Values estimated by a neural network for possibly hypothetical materials:

At the ML-r2SCAN level, the CsRb2O (001) surface (C2/c, #15) shows a surface energy of 0.04 J/m².
According to ML-r2SCAN, amorphous Ti46La36Si18 oxide (remark: a learned potential made the glass) has a formation energy of -3.27 eV/atom.
According to ML-r²SCAN+rVV10, 1L-WSe2 in contact with zinc(10-10) has a unrelaxed work of separation of 0.40 J/m².
According to ML-r2SCAN, the (11-20) surface of PdZn3 (P31m) has a work function of 4.58 eV.
At the ML-r2SCAN level, the SrAu4Sn (20-1) surface (C2/m, #12) shows a work function of 3.94 eV.
At the ML-r2SCAN level, Sc3AgGa3 (C2/m, #12) shows a resistivity at 300 K of 70 μΩ cm.
At the ML-r²SCAN+rVV10 level, amorphous Ni46Si46P8 oxide (remark: a learned potential made the glass) shows a Young's modulus of 71 GPa.
At the ML-r²SCAN+rVV10 with HSE06 band edges level, the orthorhombic scandium digermanide (010)/hexagonal actinium chloride (10-10) interface (remark: this method failed a lab check) shows an electron barrier of 1.27 eV.
According to ML-r²SCAN+rVV10 with HSE06 band edges, a film of triclinic In4Sn3O12(001) on hexagonal tungsten diselenide (0001) has a valence offset (film less substrate) of -2.67 eV.
According to ML-r2SCAN, AlMnIn (P4/nmm, #129) has a bulk modulus of 68 GPa.
At the ML-r²SCAN+rVV10 level, 1L-MoSi2N4 in contact with lead(110) shows a unrelaxed work of separation of 0.29 J/m².
At the ML-PBEsol+U level, Rb2BaU2O7 (I4/mmm, #139) shows an electronic permittivity of 4.18.
At the ML-r2SCAN level, MnCoNiAl (Pmmm, #47) shows a predicted band gap of 0.00 eV.
According to ML-r²SCAN+rVV10, the iron(110)/scandium oxide (110) interface (remark: this method failed a lab check) has a work of separation of 1.54 J/m².
According to ML-r2SCAN, Ra5V3O12F (P6_3/m, #176) (remark: without LO-TO splitting) has a top optical phonon of 886 cm⁻¹.
According to ML-r²SCAN+rVV10, amorphous Hf23.9B11.3O64.8 (remark: a learned potential made the glass) has a density of 7.57 g/cm³.
At the ML model of a dielectric-dependent hybrid + SOC level, the SrxPb1−xHfO3 (x = 0.5)/barium zirconate heterojunction, pseudomorphic on SrZr0.75Sn0.25O3(001) (remark: this method failed a lab check) shows a hole barrier from the first layer into the second of 1.10 eV.
According to ML-r²SCAN+U, the Cu2Ti3W(PO4)6 (011) surface (P1, #1) (from the bulk band edges) has an ionization potential of 6.08 eV.
At the ML-r2SCAN level, LaYSc8Te5Se5 (C2/m, #12) shows a predicted band gap of 0.00 eV.
At the ML-r2SCAN level, a neutral Al vacancy in HfNiAl2 (Cmcm) (Al-rich) shows a defect formation energy of 2.84 eV.
According to ML-r²SCAN+rVV10, amorphous Hf20.8Y15.1O64.2 (remark: a learned potential made the glass) has a density of 7.74 g/cm³.
At the ML-r²SCAN with HSE06's shift level, amorphous Hf91Te5Ge4 oxide (remark: a learned potential made the glass; this method failed a lab check) shows a predicted Tauc gap of 4.91 eV.
At the ML-r2SCAN level, Ti4As5Pd3Pt7 (P4/mmm, #123) shows an energy of formation of -0.67 eV per atom.
At the ML-r2SCAN level, a (131)-oriented surface of lithium zirconate (Li2ZrO3) (C2/c, #15) shows an ionization potential of 5.71 eV.